Machine-learning estimates, not calculations

P4/mcc NbTe4(111) on P63/mmc NbSe2(0001)
functional: ML-estimated r2SCAN+rVV10
work of separation: 0.35 J/m²

Pmmn Ag3Sn(100) on F-43m ZnTe(110)
functional: ML-estimated r2SCAN+rVV10
remark: this method failed a lab check: work of separation
work of separation: 0.74 J/m²

P4/mmm SrNb4O6(001) on P4/mmm BaNb4O6(001)
functional: ML-estimated r2SCAN+rVV10
work of separation: 2.66 J/m²

TiSe(10-10)/AlInP<sub>2</sub>(100) [zincblende (110)]
functional: ML-estimated r2SCAN+rVV10
remark: this method failed a lab check: work of separation
work of separation: 0.61 J/m²

Fm-3m ScB12(110) on Cmcm VB(010)
functional: ML-estimated r2SCAN+rVV10
work of separation: 5.78 J/m²

In(101)/Ta<sub>2</sub>O<sub>5</sub>(100)
functional: ML-estimated r2SCAN+rVV10
remark: this method failed a lab check: a work of adhesion's change between two substrates
work of separation: 0.54 J/m²

ThTe(110)/TiRu(100)
functional: ML-estimated r2SCAN+rVV10
work of separation: 3.47 J/m²

cubic CuI(110)/MgAl<sub>2</sub>O<sub>4</sub>(110)
functional: ML-estimated r2SCAN+rVV10
work of separation: 0.65 J/m²

tetragonal YSi<sub>2</sub>(001)/CaZn<sub>2</sub>P<sub>2</sub>(10-11)
functional: ML-estimated r2SCAN+rVV10
remark: this method failed a lab check: work of separation
work of separation: 0.93 J/m²

Cmcm ScGe2(021) on Pm-3m VTc(111)
functional: ML-estimated r2SCAN+rVV10
work of separation: 4.11 J/m²

Fd-3m Bi2Ir2O7(100) on Cmcm ZrSi(010)
functional: ML-estimated r2SCAN+rVV10
work of separation: 1.98 J/m²

Ru(10-11)/TcP<sub>3</sub>(100)
functional: ML-estimated r2SCAN+rVV10
remark: this method failed a lab check: work of separation
work of separation: 3.71 J/m²

Ta<sub>2</sub>O<sub>5</sub>(100)/Rb<sub>2</sub>O(111)
functional: ML-estimated r2SCAN+rVV10
work of separation: 0.56 J/m²

Fm-3m Ir(111) on Cmc21 Si2N2O(010)
functional: ML-estimated r2SCAN+rVV10
remark: this method failed a lab check: work of separation
work of separation: 2.4 J/m²

Na(110)/hexagonal La(0001)
functional: ML-estimated r2SCAN+rVV10
work of separation: 0.88 J/m²

Fm-3m NbC(100) on Fm-3m TbTe(100)
functional: ML-estimated r2SCAN+rVV10
work of separation: 1.11 J/m²

Pnma Cr3C2(100) on I4/mmm TiGa3(001)
functional: ML-estimated r2SCAN+rVV10
work of separation: 4.04 J/m²

P-6m2 TaN(11-20) on P6222 NbGe2(0001)
functional: ML-estimated r2SCAN+rVV10
work of separation: 3.62 J/m²

V(110)/NbSi<sub>2</sub>(0001)
functional: ML-estimated r2SCAN+rVV10
work of separation: 5.35 J/m²

HfB<sub>12</sub>(111)/Ga(001)
functional: ML-estimated r2SCAN+rVV10
work of separation: 2.41 J/m²

Mo<sub>3</sub>Ge(100)/NdTe(100)
functional: ML-estimated r2SCAN+rVV10
work of separation: 2.1 J/m²

TiTe<sub>2</sub>(0001)/ZrNi<sub>3</sub>(10-11)
functional: ML-estimated r2SCAN+rVV10
work of separation: 1.86 J/m²

NbRu(101)/KMgH<sub>3</sub>(110)
functional: ML-estimated r2SCAN+rVV10
remark: this method failed a lab check: work of separation
work of separation: 1.92 J/m²

Al(100)/KErS<sub>2</sub>(0001)
functional: ML-estimated r2SCAN+rVV10
remark: this method failed a lab check: work of separation
work of separation: 0.25 J/m²

Fm-3m Cu(100) on Pm-3m K3OI(100)
functional: ML-estimated r2SCAN+rVV10
remark: this method failed a lab check: work of separation
work of separation: 1.09 J/m²

RuAl(100)/K<sub>2</sub>Se<sub>3</sub>(010)
functional: ML-estimated r2SCAN+rVV10
remark: this method failed a lab check: work of separation
work of separation: 3.26 J/m²

YB<sub>2</sub>(11-20)/LaMg(111)
functional: ML-estimated r2SCAN+rVV10
work of separation: 2.57 J/m²

LuMg(110)/Ta<sub>3</sub>AlC<sub>2</sub>(0001)
functional: ML-estimated r2SCAN+rVV10
work of separation: 3.37 J/m²

HoRh(111)/FeAl<sub>3</sub>Si<sub>2</sub>(110)
functional: ML-estimated r2SCAN+rVV10
work of separation: 3.75 J/m²

RbHoO<sub>2</sub>(0001)/ZrSiO<sub>4</sub>(100)
functional: ML-estimated r2SCAN+rVV10
work of separation: 0.44 J/m²

LaCd(110)/Zr<sub>5</sub>Te<sub>4</sub>(100)
functional: ML-estimated r2SCAN+rVV10
work of separation: 1.17 J/m²

FePt(001)/Na<sub>2</sub>O(111)
functional: ML-estimated r2SCAN+rVV10
remark: this method failed a lab check: work of separation
work of separation: 0.58 J/m²